Learned estimates of DFT results for known or invented materials (not simulated directly).

Q: What does ML-r2SCAN meta-GGA give for CdHgS$_2$ in Pmc2$_1$ (300 K)?
A: The lattice contribution to thermal conductivity in the isotopically pure limit is 1.14 W m⁻¹ K⁻¹.

Task: estimate the ML-r2SCAN+rVV10 with HSE06 band edges result for the Bi (01$\bar{1}$2)–monolayer α-In$_2$Se$_3$ (tetrahedral In down) interface (remark: this method failed a lab check).
Answer: n-type barrier height 0.29 eV

Task: estimate the ML-r2SCAN+rVV10 result for glassy Ga–Ag–Se (10 at.% Ga, 7 at.% Ag and 83 at.% Se) (remark: a learned potential made the glass).
Answer: density (d) 4.76 g/cm3

Q: What does ML-r2SCAN+rVV10 give for MgAl31Sb16P16 in C2?
A: The compression modulus is 70 GPa.

Q: What does ML-r2SCAN+rVV10 give for PtSiSb$_2$ in P3$_1$?
A: The compression modulus is 110 GPa.

Q: What does ML-r2SCAN meta-GGA give for Al$_4$Ni$_5$Mo in P4$_1$?
A: The compression modulus is 190 GPa.

Q: What does ML-r2SCAN+rVV10 with HSE06 band edges give for the VS$_2$–monolayer PtSe$_2$ interface (remark: this method failed a lab check)?
A: The n-type barrier height is 1.23 eV.

Q: What does ML-r2SCAN+U give for InCuF$_6$ in R$\bar{3}$ (remark: without LO-TO splitting)?
A: The highest-frequency Γ mode without LO–TO splitting is 585 cm-1.